Task: estimate the ML-DFT-r2SCAN result for the CdZnTe<sub>2</sub>(001)–Pd<sub>2</sub>Ge interface.
Answer: areal energy density of the interface 0.89 J/m^2

Q: What does ML-r2SCAN with hybrid band edges give for amorphous Al0.5Zr0.5O0.7N0.7 on GaN (remark: a learned potential made the glass; this method failed a lab check)?
A: The electron barrier height is 0.85 eV.

Q: What does ML-DFT-r2SCAN give for tetragonal V<sub>2</sub>Cr<sub>2</sub>Tl<sub>3</sub>KF<sub>12</sub> [P-4m2, #115]?
A: The bulk modulus K is 68 GPa.

Q: What does ML-r2SCAN+rVV10 give for monoclinic NpScK<sub>2</sub>S<sub>4</sub> [P2/m, #10]?
A: The estimated electronic band gap is 0.47 eV.

Q: What does ML-r2SCAN+rVV10 with HSE06 band edges give for ZnGeN<sub>2</sub>(010) deposited on CsScSe<sub>2</sub>(0001) [R-3m]?
A: The valence-band offset (ZnGeN<sub>2</sub> minus CsScSe<sub>2</sub>) is -2.62 eV.

Q: What does ML-HSE06 on a learned potential's paths give for diffusion of interstitial Se in cubic ordered Mg<sub>0.125</sub>Zn<sub>0.875</sub>Se [F-43m, #216] (path: the easiest)?
A: The E<sub>mig</sub> is 0.31 eV.

Task: estimate the ML-r2SCAN+rVV10 result for monoclinic Tl<sub>5</sub>O<sub>2</sub> [C2/m, #12].
Answer: estimated electronic band gap 0.00 eV

Q: What does ML-DFT-r2SCAN give for monoclinic U<sub>2</sub>CuAs<sub>4</sub>Pt [C2, #5]?
A: The plasma energy ħω_p is 2.02 eV.

Task: estimate the ML-DFT-HSE06 result for trigonal CaLi<sub>4</sub>O [P3m1, #156].
Answer: estimated electronic band gap 0.00 eV

Q: What does ML-DFT-r2SCAN give for the (211) surface of YNiCuGe2 [I-4m2]?
A: The E<sub>vac</sub> − E<sub>F</sub> is 4.02 eV.

Task: estimate the ML-DFT-r2SCAN result for the lanthanum–tin anti-site defect pair in tetragonal SnZn<sub>7</sub>La<sub>2</sub> [P-4m2, #115] (charge: 0).
Answer: defect formation energy E<sub>form</sub> of a closely spaced antisite pair 2.45 eV

Task: estimate the ML-r2SCAN+rVV10 result for rhombohedral HoTlO<sub>2</sub> [R-3m, #166].
Answer: shear modulus μ 46.3 GPa

Task: estimate the ML-r2SCAN+U and HSE06 result for LiGa(PO4)(OH) [P3].
Answer: static relative permittivity 7.2

Q: What does ML-DFT-HSE06 give for RbMn2Cl5 [Cmcm]?
A: The estimated electronic band gap is 5.11 eV.

Q: What does ML-r2SCAN+rVV10 give for VTeSe [P-1] (remark: without LO-TO splitting)?
A: The ω<sub>max</sub>(Γ) is 302 cm⁻¹.

Q: What does ML-DFT-r2SCAN give for orthorhombic In<sub>8</sub>ZnTlTi<sub>10</sub> [Imm2, #44]?
A: The bulk modulus K is 99 GPa.